crystal & space group & functional & result \\
\hline
SrAgSF & P4/nmm & ML-r2SCAN & hole effective mass mp* 1.2 m₀ \\
Sr3Te2S & I4/mmm & ML-r2SCAN+rVV10 & hole effective mass mp* 0.7 m₀ \\
F12 Hf3 O1 Rb2 & Pm & ML-r2SCAN & hole effective mass mp* 24 m₀ \\
Li4 O5 U1 & I4/m & ML-r2SCAN & hole effective mass mp* 2.8 m₀ \\
Ac1 Cl1 O6 Zn1 & P312 & ML-r2SCAN & hole effective mass mp* 4 m₀ \\
Br6 Fr2 Li1 Sc1 & Pnma & ML-r2SCAN+rVV10 & hole effective mass mp* 2.3 m₀ \\
CsBa2MgMoO9 & C2/m & ML-r2SCAN & hole effective mass mp* 5 m₀ \\
Ag1 F4 K1 O4 V2 & P2/c & ML-r2SCAN & hole effective mass mp* 15 m₀ \\
PuCdF6 & R-3 & ML-r2SCAN & hole effective mass mp* 12 m₀ \\
Ge2 H18 N10 Pt1 & C2/c & ML-r2SCAN+rVV10 & hole effective mass mp* 7 m₀ \\
Cs2 F5 K1 O1 Sn1 & I4mm & ML-r2SCAN & hole effective mass mp* 4 m₀ \\
Br2 Eu2 Se1 & R-3m & ML-r2SCAN+rVV10 & hole effective mass mp* 8 m₀ \\
Na5UVAu2Cl14 & P21/c & ML-r2SCAN+U & hole effective mass mp* 8 m₀ \\
Hf2AlGaGeBN7 & P-1 & ML-r2SCAN & hole effective mass mp* 1.5 m₀ \\
Br5 Cd1 Cs1 K2 & C2 & ML-r2SCAN+rVV10 & hole effective mass mp* 4 m₀ \\
Cl1 Ge1 Ho1 O6 Te2 & P21/c & ML-r2SCAN & hole effective mass mp* 3 m₀ \\
Se3O8 & C2/m & ML-r2SCAN+U+rVV10 & hole effective mass mp* 3 m₀ \\
CaGeO2(OH)2 & Cc & ML-r2SCAN & hole effective mass mp* 7 m₀ \\
Be1 P2 Si1 & Pna21 & ML-r2SCAN & hole effective mass mp* 0.5 m₀ \\
SbNOF6 & P1 & ML-r2SCAN+rVV10 & hole effective mass mp* 20 m₀ \\
Cs1 S2 Sc1 & R-3m & ML-r2SCAN+rVV10, without spin-orbit coupling, averaged at 300 K, over all directions & direction-averaged hole mass 0.8 m₀ \\
Ca1 Mg1 Se4 Sn2 & P2/m & ML-HSE06 with spin-orbit coupling where it matters, averaged at 300 K, over all directions & direction-averaged hole mass from HSE06 0.24 m₀ \\
H4 Mg1 N6 O2 Si6 & P21/m & ML-r2SCAN+rVV10 & hole effective mass mp* 3.2 m₀ \\
V2Ag8PbC5S2O8 & P-1 & ML-r2SCAN+rVV10 & hole effective mass mp* 1.3 m₀ \\